These calculated values have been blurred a little, so none is exact.

The value we adopt for the approximate HSE06 hybrid DFT transition level above valence band (+5/+4) of N on O's site next to Si on Hf's site in HfSiO4 (I41/amd) (remark: N_O–Si_Hf(+5) may not be converged; N_O–Si_Hf(+4) may not be converged) is about 1.22 eV.
For the segregation energy (from the interior of GaN) for Al- or Ga-site Mg at the Al0.25Ga0.75N-on-GaN(0001) interface (2.85×10¹⁴ per cm²), the approximate r2SCAN meta-GGA value is about 0.0 eV.
The approximate HSE06 hybrid DFT data give the migration barrier (in all three dimensions) for diffusion of yttrium-site zirconium via yttrium vacancies in bixbyite yttrium oxide (Ia-3, #206, q=-2) as 3.12 eV.
Approximate r2SCAN (Ansatz, unrelaxed) puts the shift of the electron barrier for B for Ge in plane 1 (site 3, with 1 Ti, 2 Ge and 1 Si as neighbours) at a contact of amorphous Ti0.33(Si,Ge)0.67 on Si0.5Ge0.5, sample 2 at about 0.16 eV.
The approximate r2SCAN meta-GGA functional places the segregation energy at the deepest site for the Rh host with Cu solute at T = 400 K at 0.09 eV.
The entry for the N_O–Hf_Zr pair in m-zirconia records the approximate HSE06 hybrid DFT metastable transition level above valence band (+1/0) as 1.7 eV.
System: Ge on Zr's site next to Ge on Zr's site in monoclinic ZrO2 (P21/c); functional: approximate HSE06 hybrid DFT; transition level above valence band (0/-2): 3.8 eV.
The valence offset (film less substrate) for a tetragonal Cu2ZnSnS4(100)/hexagonal ZnO(11-20) junction, according to approximate r2SCAN+rVV10 with HSE06 band edges, is about 1.88 eV.
When the Σ11(332) boundary of rhodium with C solute in interstice 1 is treated with approximate r2SCAN (Ansatz, on a learned potential's structure, mesh ang: 32), the segregation energy per defect is -0.24 eV.
